Estimated by a model fitted to DFT

crystal; theory; remark; work of separation [J/m²]
R-3m RbHoO2(10-14) on P3221 SiO2(10-11); ML-estimated r2SCAN+rVV10; -; 1.79
Im-3m Na(110) on Fm-3m Ca(110); ML-estimated r2SCAN+rVV10; -; 0.64
I4/mmm NbGa3(001) on I-42d CuInS2(101); ML-estimated r2SCAN+rVV10; this method failed a lab check: work of separation; 1.45
film of Ta₂C(0001) [P3̄m1] on MoS₂(0001) [P6₃/mmc]; ML-estimated r2SCAN+rVV10; this method failed a lab check: work of separation; 2.29
film of VB(010) [Cmcm] on NiO(100) [Fm3̄m]; ML-estimated r2SCAN+rVV10; this method failed a lab check: work of separation; 3.58
film of Cr₂O₃(011̄2) [R3̄c] on SnNb₂O₆(100) [C2/c]; ML-estimated r2SCAN+rVV10; -; 0.82
Co(0001) on NaF(001) (rock salt structure); ML-estimated r2SCAN+rVV10; this method failed a lab check: a work of adhesion's change between two substrates; 0.38
film of InGaAs₂(100) [P4̄m2] [zincblende (110)] on Cs₂PtCl₆(110) [Fm3̄m]; ML-estimated r2SCAN+rVV10; -; 0.24
Fm-3m CdF2(111) on R-3m SmSI(0001); ML-estimated r2SCAN+rVV10; -; 0.23
Fm-3m RbCl(100) on P42/mnm CoF2(100); ML-estimated r2SCAN+rVV10; -; 0.4
Co(0001) on SrMoO4(001) (scheelite structure); ML-estimated r2SCAN+rVV10; this method failed a lab check: a work of adhesion's change between two substrates; 0.97
film of ZrSi₂(010) [Cmcm] on Bi₂O₃(010) [P2₁/c]; ML-estimated r2SCAN+rVV10; this method failed a lab check: work of separation; 1.7